Surrogate-model predictions

Q: What does estimated r2SCAN give for diffusion of interstitial titanium in ZrO2 (zirconia) [P42/nmc, no. 137] (tetragonal, +4 charge state)?
A: The migration barrier is 2.51 eV.